At the ML-r2SCAN level, Zn3In2Sn2SiN8 [Pc, No. 7] shows a bulk modulus of 162 GPa.
At the ML-r2SCAN level, BiCuSe2F [P4mm, No. 99] shows a bulk modulus of 43.5 GPa.